crystal  functional  predicted second layer's gap [eV]
In0.3125Al0.6875P/In0.375Ga0.625As on GaAs(001)  ML-HSE06 with spin–orbit coupling  0.81
InAs/In0.0625Al0.5Ga0.4375Sb heterostructure grown on InAs(110)  ML-HSE06 with spin–orbit coupling  1.07
GaP0.3125Sb0.6875/CdS on InP(001)  ML-HSE06 with spin–orbit coupling  2.07
ZnCdSe (Zn fraction 0.25)/MgSeTe (Te fraction 0.5) heterostructure grown on InP(001)  ML-HSE06 with spin–orbit coupling  2.57
Si0.5625Ge0.40625Sn0.03125/SiGe (Ge fraction 0.875) heterostructure grown on Si(001)  ML-HSE06 with spin–orbit coupling  0.528
In0.5625Al0.4375As0.75Sb0.25/GaAsP (P fraction 0.625) heterostructure grown on In0.25Ga0.75As(001)  ML-HSE06 with spin–orbit coupling  1.31
Si0.25Ge0.75/Si0.3125Ge0.6875 on Si0.875Sn0.125(001)  ML-HSE06 with spin–orbit coupling  0.90
SiGe (Ge fraction 0.96875)/GaSb heterostructure grown on GaAs(001)  ML-HSE06 with spin–orbit coupling  0.532
ZnCdSe (Zn fraction 0.3125)/Hg0.5Zn0.25Mg0.25Te heterostructure grown on CdTe(110)  ML-HSE06 with spin–orbit coupling  0.74
Hg0.125Zn0.5625Cd0.3125Se0.4375Te0.5625/ZnMgTe (Zn fraction 0.375) heterostructure grown on ZnTe(001)  ML-HSE06 with spin–orbit coupling  2.43
InGaAs (In fraction 0.9375)/In0.4375Al0.1875Ga0.375As0.375P0.625 heterostructure grown on In0.3125Al0.6875As(001)  ML-HSE06 with spin–orbit coupling  1.56
CdSeTe (Te fraction 0.0625)/Hg0.375Cd0.625Se0.5625Te0.4375 heterostructure grown on MgTe(110)  ML-HSE06 with spin–orbit coupling  0.362
InP/MgSe heterostructure grown on In0.5625Ga0.4375As(001)  ML-HSE06 with spin–orbit coupling  3.51
Hg0.1875Cd0.8125S0.0625Te0.9375/Hg0.625Zn0.3125Cd0.0625Te heterostructure grown on Hg0.1875Mg0.8125Te(001)  ML-HSE06 with spin–orbit coupling  0.298
AlAs0.625P0.375/In0.25Al0.75As0.1875P0.8125 on GaAs(001)  ML-HSE06 with spin–orbit coupling  2.03
In0.3125Al0.4375Ga0.25N/AlN heterostructure grown on GaN(0001)  ML-HSE06 with spin–orbit coupling  5.13
In0.9375Ga0.0625As/In0.25Al0.75As on InP(001)  ML-HSE06 with spin–orbit coupling  1.76
In0.125Al0.1875Ga0.6875As/GaAsP (P fraction 0.5) heterostructure grown on GaAs(001)  ML-HSE06 with spin–orbit coupling  1.72
In0.375Ga0.625As0.375Sb0.625/ZnMgSe (Zn fraction 0.125) heterostructure grown on InP(110)  ML-HSE06 with spin–orbit coupling  3.36
In0.3125Ga0.6875As0.5625Sb0.4375/ZnMgS (Zn fraction 0.75) heterostructure grown on InAs(001)  ML-HSE06 with spin–orbit coupling  1.36
In0.125Ga0.875As/InAs on GaSb(110)  ML-HSE06 with spin–orbit coupling  0.263
AlSb/InAsP (P fraction 0.625) heterostructure grown on GaAs(001)  ML-HSE06 with spin–orbit coupling  1.01
In0.625Ga0.375As0.5625P0.4375/In0.5Al0.5As0.375P0.625 heterostructure grown on Al0.5Ga0.5As(110)  ML-HSE06 with spin–orbit coupling  1.82
ZnMgSe (Zn fraction 0.4375)/GaSb heterostructure grown on InP(110)  ML-HSE06 with spin–orbit coupling  0.605